# A fitted model's guesses for materials that may not exist

[ML-hybrid DFT (HSE06)] PaSnP2PdS10 (C2/c, no. 15): estimated bandgap energy = 1.31 eV
[ML-hybrid DFT (HSE06)] cesium zirconium silver selenide Cs2ZrAg2Se4 (I41/acd, no. 142): estimated bandgap energy = 2.77 eV
[ML-hybrid DFT (HSE06)] Sr5CuO(AsO4)3 (P63/m): estimated bandgap energy = 3.12 eV
[ML-hybrid DFT (HSE06)] strontium molybdenum oxide SrMo8O24 (Pm-3, no. 200): estimated bandgap energy = 0.00 eV
[ML-DD-r²SCANH with spin-orbit coupling] BaSrHf9WO22 (I-42m, no. 121): estimated bandgap energy = 3.22 eV
[ML-hybrid DFT (HSE06)] CuPt2O3 (P2/m): estimated bandgap energy = 1.08 eV
[ML-HSE06 with spin-orbit coupling] Sc3Sn5Bi2O13 (Pm-3m): estimated bandgap energy = 0.00 eV
[ML-DD-r²SCANH with spin-orbit coupling] Rb3GePSe7 (P-1): estimated bandgap energy = 3.19 eV
[ML-hybrid DFT (HSE06)] Rb5Na2Ag8V5O20 (Cc, no. 9): estimated bandgap energy = 3.16 eV
[ML-hybrid DFT (HSE06)] CoCu2AgWS6 (P63/mmc, no. 194): estimated bandgap energy = 1.41 eV
[ML-hybrid DFT (HSE06)] yttrium iron palladium boride Y2FePd5B2 (P4/mbm, no. 127): estimated bandgap energy = 0.00 eV
[ML-hybrid DFT (HSE06)] sodium molybdenum bromide NaMo3Br8 (R-3m, no. 166): estimated bandgap energy = 1.23 eV
[ML-hybrid DFT (HSE06)] Tl2Ni3Te4 (C2): estimated bandgap energy = 0.07 eV
[ML-hybrid DFT (HSE06)] thallium magnesium uranium selenide Tl2MgUSe4 (P2/m, no. 10): estimated bandgap energy = 1.56 eV
[ML-hybrid DFT (HSE06)] C12H17NS (P21, no. 4): estimated bandgap energy = 4.48 eV
[ML-hybrid DFT (HSE06)] Na6Cd3H18OsRu2 (P31m, no. 157): estimated bandgap energy = 2.56 eV
[ML-G0W0 with spin-orbit coupling] sodium neptunium mercury sulfide Na14Np3HgS17 (I4/m, no. 87): estimated bandgap energy = 1.72 eV
[ML-hybrid DFT (HSE06)] BaAl2SnO6 (C2/m): estimated bandgap energy = 5.19 eV
[ML-hybrid DFT (HSE06)] Li5Sc2TaSb16O32 (C222): estimated bandgap energy = 2.91 eV
[ML-hybrid DFT (HSE06)] Ba3Hf4Ta4O21 (Cmcm): estimated bandgap energy = 4.71 eV
[ML-DD-RSH-CAM with spin-orbit coupling] manganese chloride MnCl2 (Pbca, no. 61): estimated bandgap energy = 6.37 eV
[ML-hybrid DFT (HSE06)] yttrium bismuth oxide Y3Bi5O12 (I213, no. 199): estimated bandgap energy = 3.76 eV
[ML-DD-r²SCANH with spin-orbit coupling] hexagonal YInO3 (P63cm, no. 185): estimated bandgap energy = 4.55 eV
[ML-G0W0 with spin-orbit coupling] Sr2Bi2O2Te3 (C2/m): estimated bandgap energy = 1.19 eV